Estimates for ideal, clean interfaces

## hexagonal TaB$_2$ (10$\bar{1}$2)/tetragonal CuGaS$_2$ (110) interface
ML-estimated r2SCAN+rVV10 results
remark: this method failed a lab check: work of separation
work of separation: 2.01 J/m²

## hexagonal MgB$_2$ (0001)/tetragonal SrGa$_4$ (103) interface
ML-estimated r2SCAN+rVV10 results
work of separation: 2.57 J/m²

## SnO (001) (litharge structure)/Ba (110) interface
ML-estimated r2SCAN+rVV10 results
remark: this method failed a lab check: a work of adhesion's change between two substrates
work of separation: 0.53 J/m²

## cubic La (111)/fcc Au (110) interface
ML-estimated r2SCAN+rVV10 results
work of separation: 3.36 J/m²

## cubic LaRh$_2$ (111)/rhombohedral Ba$_3$Nb$_2$O$_8$ (0001) interface
ML-estimated r2SCAN+rVV10 results
remark: this method failed a lab check: work of separation
work of separation: 1.11 J/m²

## orthorhombic PtGe (001)/hexagonal LaGa$_2$ (0001) interface
ML-estimated r2SCAN+rVV10 results
work of separation: 2.69 J/m²

## trirutile MgTa$_2$O$_6$ (100)/P-AuBr (001) interface
ML-estimated r2SCAN+rVV10 results
work of separation: 0.2 J/m²

## bcc Li (100)/hexagonal Pt$_2$Ge (10$\bar{1}$0) interface
ML-estimated r2SCAN+rVV10 results
work of separation: 2.78 J/m²